| formula | symmetry | case | theory | remark | result |
|---|---|---|---|---|---|
| AlAs2FeO8 | I-4m2, tetragonal | - | ML-HSE06 | - | clamped-ion dielectric permittivity ε(∞) 4.02 |
| CoOsZr2 | Fm-3m, cubic | - | ML-r²SCAN | - | ΔEf -0.48 eV/atom |
| As17Ga14 | R3m, rhombohedral | - | ML-r²SCAN+rVV10 | - | incompressibility 69 GPa |
| film of a-Tm0.6Al0.4O1.5 on 4H-SiC | - | - | ML-r²SCAN with hybrid band edges | a learned potential made the glass; this method failed a lab check; 4f levels left out | conduction band offset (Tm0.6Al0.4O1.5 relative to 4H-SiC) 0.58 eV |
| Zn0.8125Mg0.1875Se0.5625Te0.4375/Si0.21875Ge0.6875Sn0.09375 on Ge(001) | - | - | ML-HSE06+SOC | this method failed a lab check | band offset VBM(Zn0.8125Mg0.1875Se0.5625Te0.4375) − VBM(Si0.21875Ge0.6875Sn0.09375) -0.98 eV |
| Ta in W at 900 K | - | - | ML-r²SCAN | - | grain boundary segregation free energy -0.19 eV |
| Al5Cu2Pt3Y | P4/mmm, tetragonal | - | ML-r²SCAN | - | incompressibility 144 GPa |
| La2MoO6 | P21/c, monoclinic | - | ML-HSE06 | - | clamped-ion dielectric permittivity ε(∞) 4.36 |
| AlN4Rh | F-43m, cubic | - | ML-r²SCAN | - | predicted Eg 0.00 eV |
| Ga3Hf3Ni9Te8 | C2, monoclinic | (110) face | ML-rev-vdW-DF2 | - | WF 4.53 eV |
| Ho2MgO5Zn | Pnma, orthorhombic | - | ML-r²SCAN | - | εs 15.2 |
| InMgNiPt | F-43m, cubic | - | ML-r²SCAN | - | plasma frequency ωp 6.96 eV |
| CuF6La | R-3, rhombohedral | - | ML-r²SCAN and HSE06 | - | εs 8.9 |
| β-Al0.25In0.5Ga1.25O3/β-AlGaO3 interface, pseudomorphic on β-Ga2O3(001) | - | - | an ML model of a dielectric-dependent hybrid+SOC | this method failed a lab check | band offset VBM(β-Al0.25In0.5Ga1.25O3) − VBM(β-AlGaO3) 0.30 eV |
| ScNi4Sn | F-43m | (210) surface | ML-r²SCAN | - | WF 4.07 eV |
| Al3CuNb2 | P63/mmc, hexagonal | - | ML-r²SCAN | - | ΔEf -0.48 eV/atom |
| Ta3Bi | Pm-3n | - | ML-GGA-PBEsol | - | predicted Eg 0.00 eV |
| LaNbRh2Sb2 | Cm | - | ML-r²SCAN | - | incompressibility 123 GPa |
| amorphous SiO2/HfO2 stack with an oxide layer whose cations are 50% lanthanum and 50% bismuth | - | - | ML-r²SCAN | a learned potential made the glass; this method failed a lab check; the HfO2 is largely crystalline | threshold voltage shift ΔVth -0.713 V |
| amorphous B0.92Hf0.08O1.54 | - | - | ML-r²SCAN+rVV10 | a learned potential made the glass | E-modulus 38.8 GPa |
| TlBiMo2O8 | Pnma | - | ML-r²SCAN+U and HSE06 | - | εs 27.4 |
| α-In2Se3 monolayer (tetrahedral In down)/Au(110) | - | - | ML-r²SCAN+rVV10 | - | unrelaxed separation energy per unit area 0.63 J m⁻² |
| GaSb0.875As0.125/In0.5625Ga0.4375As0.5625Sb0.4375 interface, pseudomorphic on In0.375Al0.625As(001) | - | - | ML-HSE06+SOC | this method failed a lab check | band offset CBM(In0.5625Ga0.4375As0.5625Sb0.4375) − CBM(GaAs0.125Sb0.875) -0.55 eV |
| amorphous Si11Ga8Te58Se23 | - | - | ML-r²SCAN+rVV10 | a learned potential made the glass | E-modulus 18.4 GPa |